Estimates for ideal, clean interfaces

When R-3c Ga2O3(0001) on P-3m1 Ba5Nb4O15(0001) is calculated with ML-estimated r2SCAN+rVV10, the work of separation is 1.47 J/m².

We ran ML-estimated r2SCAN+rVV10 on AgCl(110) on a BeO(0001)A substrate and found that its work of separation is 0.78 J/m².

When P63/mmc Ti3AlC2(0001) on Pm-3m Ni3Si(111) is calculated with ML-estimated r2SCAN+rVV10, the work of separation is 4.66 J/m².

When LaZn(100) on a W2B(211) substrate is calculated with ML-estimated r2SCAN+rVV10, the work of separation is 3.64 J/m².

When WTe2(001) on a RhTe(10-10) substrate is calculated with ML-estimated r2SCAN+rVV10, the work of separation is 0.32 J/m².

When ZrPtGe(001) on a cubic CdSe(110) substrate is calculated with ML-estimated r2SCAN+rVV10 (remark: this method failed a lab check: work of separation), the work of separation is 1.33 J/m².

When ZrSi2(021) on an IrSi(011) substrate is calculated with ML-estimated r2SCAN+rVV10, the work of separation is 2.63 J/m².

When TiH2(112) on an Al(111) substrate is calculated with ML-estimated r2SCAN+rVV10, the work of separation is 1.87 J/m².